Task: estimate the ML-DFT (r2SCAN) result for non-crystalline Hf19Si10.9La4.1O66 (remark: a learned potential made the glass).
Answer: ε(0) 13.6

Task: estimate the ML-DFT (r2SCAN) result for non-crystalline Hf27.9Al7.9O57.1N7.1 (remark: a learned potential made the glass).
Answer: ε(0) 18.3

Q: What does ML-DFT (r2SCAN) give for amorphous Al89La11 oxide (remark: a learned potential made the glass)?
A: The ε(0) is 10.5.

Q: What does ML-DFT (r2SCAN) give for amorphous Si58Zr42 at 2.644 g/cm³ (remark: a learned potential made the glass)?
A: The ε(0) is 18.7.

Task: estimate the ML-DFT (r2SCAN) result for non-crystalline ZnTeSe (atomic ratio Zn:Te:Se = 43:21:36) (remark: a learned potential made the glass).
Answer: ε(0) 14.5

Task: estimate the ML-DFT (r2SCAN) result for amorphous Si52B27Ba15Cr6 oxide (remark: a learned potential made the glass).
Answer: ε(0) 5.90

Task: estimate the ML-DFT (r2SCAN) result for non-crystalline Al18.5Nb8.7Hf7.7O65 (remark: a learned potential made the glass).
Answer: ε(0) 14.4

Task: estimate the ML-DFT (r2SCAN) result for non-crystalline Si18Al13.9Zn5.6O62.5 (remark: a learned potential made the glass).
Answer: ε(0) 6.25

Q: What does ML-DFT (r2SCAN) give for amorphous Si66P34 oxide (remark: a learned potential made the glass)?
A: The ε(0) is 4.18.

Task: estimate the ML-DFT (r2SCAN) result for non-crystalline SiAsSe (atomic ratio Si:As:Se = 7:15:78) (remark: a learned potential made the glass).
Answer: ε(0) 8.5

Q: What does ML-DFT (r2SCAN) give for non-crystalline Si24.3Al14.9O40.8N20.1 (remark: a learned potential made the glass)?
A: The ε(0) is 7.01.

Task: estimate the ML-DFT (r2SCAN) result for non-crystalline Sn26.5Mg8.4B1.5O63.6 (remark: a learned potential made the glass).
Answer: ε(0) 13.6

Q: What does ML-DFT (r2SCAN) give for amorphous Al52Si32Cu16 oxynitride with 11% N (remark: a learned potential made the glass)?
A: The ε(0) is 7.8.

Task: estimate the ML-DFT (r2SCAN) result for non-crystalline La17.5Zr10.2Y10.2O62 (remark: a learned potential made the glass).
Answer: ε(0) 23.5

Task: estimate the ML-DFT (r2SCAN) result for non-crystalline Si20.4Al10.6Na8.2O60.8 (remark: a learned potential made the glass).
Answer: ε(0) 5.49

Q: What does ML-DFT (r2SCAN) give for amorphous Sn46Zn33Mg21 oxide (remark: a learned potential made the glass)?
A: The ε(0) is 13.8.